These calculated values have been blurred a little, so none is exact

Q: What does approximate HSE06 give for the N-on-O substitution and one Sn atom in place of a host Hf atom side by side in m-HfO2?
A: The neutral binding energy is 0.69 eV.

Q: What does approximate HSE06 give for Ga migration by the interstitial mechanism in Y2O3 in Ia-3 (bixbyite, charge +3)?
A: The migration energy (in all three dimensions) is 1.52 eV.